Formula & Space group & System & Theory & Remark & Result \\
\hline
NaAgAl$_{2}$F$_{8}$ & Amm2 & missing Ag atom, optimal growth conditions for forming the defect & ML-r2SCAN with HSE06 band edges & further charges may be stable & formation energy (E$_{F}$ = E$_{g}$/2) -0.7 eV \\
Cs$_{2}$LiEuF$_{6}$ & P$\bar{1}$ & - & ML-r2SCAN meta-GGA & - & hole eff. mass 28 m_e \\
amorphous Hf68Al18Ba14 oxide & - & - & ML-r2SCAN meta-GGA & a learned potential made the glass & static relative permittivity 16 \\
GaAs0.1875Sb0.8125/In0.5Ga0.5As on InP(001) & - & - & ML-HSE06 + SOC & this method failed a lab check & valence band step from In$_{0.5}$Ga$_{0.5}$As to GaAs$_{0.1875}$Sb$_{0.8125}$ 0.7 eV \\
Tl$_{2}$Co$_{3}$As$_{2}$O$_{8}$(OH)$_{2}$ & C2/m & - & ML-r2SCAN+U and HSE06 & - & static dielectric constant κ 12 \\
Cd(0001)–monolayer HfS$_{2}$ interface & - & - & ML-r2SCAN+rVV10 & - & W$_{ad}$ (unrelaxed) 0.5 J/m² \\
iron-silicon-boron glass (72 at.% Fe, 9 at.% Si and 19 at.% B) & - & - & ML-r2SCAN meta-GGA & a learned potential made the glass; the modulus is about 15% above a fully relaxed glass's & E 178 GPa \\
Zr-La-Ti-O glass (cation ratio Zr:La:Ti = 48:41:11) & - & - & ML-r2SCAN with HSE06's shift & a learned potential made the glass; this method failed a lab check & predicted E$_{g}$ (Tauc) 4.7 eV \\
Tb$_{4}$Zr$_{3}$Fe$_{2}$Se$_{3}$O$_{24}$ (001) surface & P2$_{1}$/c & from the bulk band edges & ML-r2SCAN meta-GGA & 4f levels left out & ionization energy 6.8 eV \\
Li$_{2}$SnCl$_{6}$ & P2$_{1}$/c & - & ML-r2SCAN+rVV10 & without LO-TO splitting & highest phonon wavenumber at q = 0 (without LO–TO splitting) 362 cm^-1 \\
Rb$_{2}$Sr$_{2}$Ca$_{5}$ & P$\bar{3}$m1 & - & ML-r2SCAN+rVV10 & - & predicted band gap E$_{g}$ 0.0 eV \\
Rb$_{4}$Al$_{2}$Zn$_{2}$PbF$_{16}$ & Cc & - & ML-r2SCAN meta-GGA & - & conduction-band effective mass 1.6 m_e \\